Rough figures, taken from calculations and perturbed at random.

Method: approximate DFT-HSE06; property: binding energy (positive if they attract) (Mg_Si(-2) + P_Si(+1) → Mg_Si–P_Si(-1)); structure: the phosphorus–magnesium complex (PSi–MgSi) in 4H-SiC; value: about 1.2 eV.
Based on approximate PBE0, the binding energy (positive if they attract) (Sc_Hf(-1) + v_O(-1) → Sc_Hf–v_O(-2)) for the vacancy–scandium complex (VO–ScHf) in monoclinic HfO2 is estimated at -0.26 eV.
In the case of the nitrogen–aluminum complex (NO–AlZr) in m-ZrO2, the binding energy (positive if they attract) (Fermi level at mid-gap) from approximate DFT-HSE06 is -0.06 eV.
Using approximate DFT-HSE06, we find that the binding energy (positive if they attract) (Mg_Si(-2) + Ti_Si(0) → Mg_Si–Ti_Si(-2)) for Mg on Si's site next to Ti on Si's site in 4H-SiC (P63mc) is 0.31 eV.
Q: What is the approximate DFT-HSE06 binding energy (positive if they attract) (Fermi level at the conduction band's bottom) for the hydrogen–tin complex (H(i)–Sn(Si)) in α-quartz SiO2 (P3221)? A: 0.19 eV.
The binding energy (positive if they attract) (C_O(+6) + Sn_In(+1) → C_O–Sn_In(+7)) that approximate DFT-HSE06 assigns to the tin–carbon complex (SnIn–CO) in bixbyite In2O3 (Ia-3) (remark: C_O–Sn_In(+7) has rearranged away from the named sites; C_O–Sn_In(+7) may not be converged; C_O(+6) may not be converged) is about -2.69 eV.
The approximate DFT-HSE06 number for the binding energy (positive if they attract) (N_O(-1) + Ta_Hf(-5) → N_O–Ta_Hf(-6)) of N on O's site next to Ta on Hf's site in HfO2 (Pca21) (remark: some electrons of N_O–Ta_Hf(-6) may be the host's own; N_O–Ta_Hf(-6) may not be converged; some electrons of Ta_Hf(-5) may be the host's own; Ta_Hf(-5) may not be converged) is about -0.28 eV.
The approximate DFT-HSE06 number for the binding energy (positive if they attract) (Fermi level at mid-gap) of the silicon–fluorine complex (SiGe–FO) in quartz-type GeO2 is 0.14 eV.
